Predictions of a model fitted to DFT for real and hypothetical materials (not simulated directly)

ML-r2SCAN+rVV10 with HSE06 band edges predicts that the cubic SrS(100)/chalcopyrite AgInTe2(110) heterojunction has a VBO (SrS relative to AgInTe2) of -1.2 eV.
ML-r2SCAN+rVV10 with HSE06 band edges gives the orthorhombic Sr2Nb2O7(010)/perovskite LaRhO3(100) heterojunction a VBO (Sr2Nb2O7 relative to LaRhO3) of -2.4 eV.
ML-r2SCAN+rVV10 with HSE06 band edges gives the orthorhombic CaZrO3(010)/rhombohedral Sb2Te2Se(0001) heterojunction a VBO (CaZrO3 relative to Sb2Te2Se) of -2.0 eV.
ML-r2SCAN+rVV10 with HSE06 band edges predicts that P42/mnm MnF2(101) on Fm-3m CaS(100) has a VBO (MnF2 relative to CaS) of -1.0 eV.
ML-r2SCAN+rVV10 with HSE06 band edges predicts that the zircon-type ZrSiO4(100)/ferroelectric orthorhombic HfO2(100) heterojunction has a VBO (ZrSiO4 relative to HfO2) of -0.3 eV.
ML-r2SCAN+rVV10 with HSE06 band edges predicts that P2/c InTaO4(110) on F-43m BeS(110) has a VBO (InTaO4 relative to BeS) of -2.1 eV.
ML-r2SCAN+rVV10 with HSE06 band edges gives the fluorite CaF2(110)/β-SiB3(110) heterojunction a VBO (CaF2 relative to SiB3) of -5.6 eV.
ML-r2SCAN+rVV10 with HSE06 band edges gives the monoclinic Ga2Se3(010)/tetragonal SnO2(100) heterojunction a VBO (Ga2Se3 relative to SnO2) of 2.8 eV.
ML-r2SCAN+rVV10 with HSE06 band edges predicts that the cubic SrTiO3(100)/cubic AgCl(110) heterojunction has a VBO (SrTiO3 relative to AgCl) of -1.1 eV.
ML-r2SCAN+rVV10 with HSE06 band edges gives Fm-3m KBr(100) on P42/nmc ZrO2(100) a VBO (KBr relative to ZrO2) of 0.2 eV.
ML-r2SCAN+rVV10 with HSE06 band edges predicts that I4/mmm Na4OI2(001) on R-3c Ga2O3(0001) has a VBO (Na4OI2 relative to Ga2O3) of 1.7 eV.
ML-r2SCAN+rVV10 with HSE06 band edges gives the cubic PbS(100)/trigonal Si3N4(10-10) heterojunction a VBO (PbS relative to Si3N4) of 1.6 eV.
ML-r2SCAN+rVV10 with HSE06 band edges predicts that the orthorhombic Ag3AsS4(110)/ferroelectric orthorhombic HfO2(100) heterojunction has a VBO (Ag3AsS4 relative to HfO2) of 2.3 eV.
ML-r2SCAN+rVV10 with HSE06 band edges gives the CsCl-type TlCl(100)/tetragonal InGaAs2(100) [zincblende (110)] heterojunction a VBO (TlCl relative to InGaAs2) of -1.0 eV.
ML-r2SCAN+rVV10 with HSE06 band edges gives the vacancy-ordered double perovskite Cs2ZrCl6(100)/trigonal SiO2(10-10) heterojunction a VBO (Cs2ZrCl6 relative to SiO2) of 1.9 eV.
ML-r2SCAN+rVV10 with HSE06 band edges predicts that the tetragonal LuPO4(110)/orthorhombic RbO(011) heterojunction, fit 3 has a VBO (LuPO4 relative to RbO) of -5.4 eV.